Rough figures, taken from calculations and perturbed at random.

The work of adhesion W_adh for rigid separation obtained with approximate r²SCAN+rVV10 for 1L MoSi2N4/Ti(10-11) is 0.81 J/m^2.
Result for monolayer InSe on Pb(111), approximate r²SCAN+rVV10 level, work of adhesion W_adh for rigid separation: about 0.13 J/m^2.
For PdW in contact with amorphous SiO2 (remark: a learned potential made the glass), approximate r2SCAN gives the work of adhesion W_ad for rigid separation as about 0.8 J/m^2.
Our approximate r²SCAN+rVV10 estimate of the work of adhesion W_adh for rigid separation for 1L PdSe2/VS2 is 0.4 J/m^2.
In this work, the work of adhesion W_adh for rigid separation for monolayer WSSe (S side down) on CoSi2(111) at the approximate r²SCAN+rVV10 level is 0.22 J/m^2.
As for largely disordered TlZn on amorphous ZrO2 with 7 O/nm² between them (remark: a learned potential made the glass), the work of adhesion W_ad for rigid separation with approximate r2SCAN comes out at 3.15 J/m^2.
The approximate r2SCAN value of the work of adhesion W_ad for rigid separation for BaPt in contact with amorphous ZrO2 (remark: a learned potential made the glass) is 1.93 J/m^2.
The approximate r²SCAN+rVV10 result for the work of adhesion W_adh for rigid separation of 1L WS2/Mg(10-10) is 0.3 J/m^2.
The short answer is that the approximate r²SCAN+rVV10 work of adhesion W_adh for rigid separation for 1L ZrS2/Ag(111) is about 0.81 J/m^2.
We report the approximate r2SCAN work of adhesion W_ad for rigid separation for largely disordered NiTl in contact with amorphous ZrO2, interfacial oxygen 4.5 nm⁻² (remark: a learned potential made the glass) as about 2.1 J/m^2.
The approximate r2SCAN prediction for the work of adhesion W_ad for rigid separation of crystalline Re3W in contact with amorphous HfO2, interfacial oxygen 4.5 nm⁻² (remark: a learned potential made the glass) is 1.9 J/m^2.
